Estimated by a model fitted to DFT

β-Ga2O3, complex of an indium atom occupying a gallium site and substitutional lithium on the gallium sublattice by ML-HSE06 (remark: shallow levels aren't counted) => ε(0/-1) − E_V 1.36 eV
m-HfO2, boron on the hafnium site paired with molybdenum on the hafnium site by ML-HSE06 => binding energy (positive if they attract) (B_Hf(-1) + Mo_Hf(+2) → B_Hf–Mo_Hf(+1)) 1.07 eV